ML-r²SCAN gives Sr<sub>3</sub>PbZrO<sub>7</sub>(101) [#107] a surface formation energy of 0.9 J/m².
ML-PBEsol gives Cr<sub>3</sub>Ni<sub>12</sub>Zn [#123] a shear modulus of elasticity of 106 GPa.
ML-r2SCAN+rVV10 with HSE06 band edges gives Pt(001) bonded to Ti-terminated CaTiO<sub>3</sub>(010) an n-type Schottky barrier of 1.1 eV.
ML-r²SCAN gives ScZn<sub>2</sub>Cr<sub>3</sub>BiO<sub>15</sub> [#14] a static dielectric constant κ of 11.